# Neural-network predictions for possibly hypothetical materials (not simulated directly)

ML-r²SCAN run on amorphous Pd-Zr-Mn-B (34 at.% Zr, 15 at.% Mn and 6 at.% B, balance Pd) (remark: a learned potential made the glass; the modulus is about 15% above a fully relaxed glass's) finished: Young modulus = 86 GPa
ML-r²SCAN run on amorphous Co-P-Y (15 at.% P and 10 at.% Y, balance Co) (remark: a learned potential made the glass) finished: mass density = 7.53 g/cc
ML-r²SCAN run on Ba6YAlB6O18 [#148] finished: static k value = 11.1
ML-r²SCAN+rVV10 run on ZnGe6H2O4N2·2H2O [#2] (remark: without LO-TO splitting) finished: highest phonon wavenumber at q = 0 (without LO–TO splitting) = 3376 cm⁻¹
an ML model of the study of a defect (r²SCAN, against HSE06's band edges) run on C16H12ClNO3 [#2], Ir-on-C substitution (remark: further charges may be stable) finished: defect formation enthalpy at mid-gap E_F under the growth conditions most favourable to the defect = 3.61 eV
ML-r²SCAN+rVV10 run on cubic MgO(100) with a tetragonal ZrO2(101) overlayer (remark: this method failed a lab check) finished: work of interfacial separation = 1.02 J m-2
ML-r²SCAN with HSE06 band edges run on NiSi on diamond(111) (remark: this method failed a lab check) finished: Φ_Bn = 4.52 eV
ML-r²SCAN run on V6AlBi [Pm-3], (100) surface finished: surface energy γ = 1.80 J m-2
ML-r²SCAN+rVV10 run on amorphous (Hf0.46Zr0.32Ge0.22)O2 (remark: a learned potential made the glass) finished: formation energy per atom = -3.27 eV per atom
ML-r²SCAN+rVV10 run on InAsO3 [#1] finished: K_0 = 62 GPa
ML-r²SCAN run on (20-1) intermetallic Pd4Tl3 surface [#15] finished: work function φ = 4.12 eV
ML-r²SCAN run on (311) intermetallic CuIn3 surface [#64] finished: surface energy γ = 0.52 J m-2